These calculated values have been blurred a little, so none is exact.

Estimated binding energy (positive if they attract) (between neutral defects) for a Nb atom occupying a Hf lattice site next to an Al atom occupying a Hf lattice site (Nb$_{Hf}$–Al$_{Hf}$) in monoclinic HfO$_{2}$ (P2$_{1}$/c) (approximate HSE06): about 3.4 eV.
The binding energy (positive if they attract) (between neutral defects) for Zn on Ga's site next to a vacancy of P in zinc-blende GaP (F-43m) (remark: v_P can rearrange into a lower defect), according to approximate HSE06, is 1.9 eV.
The approximate HSE06 prediction for the binding energy (positive if they attract) (between neutral defects) of the As–vacancy pair (v$_{Ge}$–As$_{Ge}$) in diamond-cubic Ge (Fd$\bar{3}$m) is 1.23 eV.
We report the approximate HSE06 binding energy (positive if they attract) (between neutral defects) for Mn on Ga's site next to Sn on Ga's site in wurtzite GaN (P63mc) as about 2.59 eV.
